Estimates for ideal, clean interfaces

ML-r²SCAN+rVV10 predicts that Fm-3m PbS(100) on R-3m RbTmO2(0001) has a work of separation of 0.28 J/m².

ML-r²SCAN+rVV10 predicts that R-3m RbTmO2(10-11) on a P-3m1 SrMg2Sb2(0001) substrate has a work of separation of 0.65 J/m².

ML-r²SCAN+rVV10 predicts that I41/a CaMoO4(001) on a P42/nmc HfO2(001) substrate has a work of separation of 1.4 J/m².

ML-r²SCAN+rVV10 gives Cmcm HfSi2(010) on a Fd-3m LaRu2(110) substrate a work of separation of 4.78 J/m².

ML-r²SCAN+rVV10 predicts that P21/c LaTaO4(100) on Fm-3m K2Te(110) has a work of separation of 0.79 J/m².

ML-r²SCAN+rVV10 gives the Ag(111)–Ta2Si(101) interface (remark: this method has passed no lab check, and failed one on pairs that react) a work of separation of 2.5 J/m².

ML-r²SCAN+rVV10 predicts that Pnma PtGe(011) on Pnma Ir3Si4(100) has a work of separation of 3.1 J/m².

ML-r²SCAN+rVV10 predicts that Fm-3m ScAs(100) on Fm-3m Pt(110) has a work of separation of 3.01 J/m².

ML-r²SCAN+rVV10 gives P6/mmm Li3N(10-10) on a F-43m YNiSb(110) substrate a work of separation of 1.31 J/m².

ML-r²SCAN+rVV10 predicts that Im-3m Fe(110) on an I4/mcm TiSb2(112) substrate has a work of separation of 3.2 J/m².

ML-r²SCAN+rVV10 gives Pm-3m TmTl(100) on Fm-3m Xe(111) (remark: this method failed a lab check: work of separation) a work of separation of 0.51 J/m².

ML-r²SCAN+rVV10 gives P4/mmm SrNb4O6(001) on a Pm-3m TmMg(100) substrate a work of separation of 2.39 J/m².

ML-r²SCAN+rVV10 gives Pm-3m TmIn3(110) on a Pm-3n V3Si(100) substrate a work of separation of 2.78 J/m².

ML-r²SCAN+rVV10 gives P6/mmm BaAg5(10-10) on R-3c Ba3W2O9(11-20) (remark: this method failed a lab check: work of separation) a work of separation of 1.23 J/m².

ML-r²SCAN+rVV10 gives the CoAl(110)–Zr-terminated Zr2SnC(0001) interface (remark: this method has passed no lab check, and failed one on pairs that react) a work of separation of 4.22 J/m².

ML-r²SCAN+rVV10 predicts that Pnma ZrPtGe(100) on P4/nmm ThOS(001) (remark: this method failed a lab check: work of separation) has a work of separation of 1.9 J/m².